Surrogate-model predictions

ML-estimated r²SCAN+rVV10 gives Fd-3m YPt2(111) on I4/mmm WSi2(001) a W_sep of 3.8 J m⁻².
ML-estimated r²SCAN+rVV10 gives palmierite-type Sr3V2O8 (0001)/tetragonal SnO2 (101) a W_sep of 1.15 J m⁻².
ML-estimated r²SCAN+rVV10 gives a Co (0001) coating on fluorite-type SrF2 (110) (remark: this method failed a lab check: a work of adhesion's change between two substrates) a W_sep of 0.45 J m⁻².
ML-estimated r²SCAN+rVV10 gives Cmcm BaPd(010) on R-3m Ba2PCl(10-14) (remark: this method failed a lab check: work of separation) a W_sep of 0.75 J m⁻².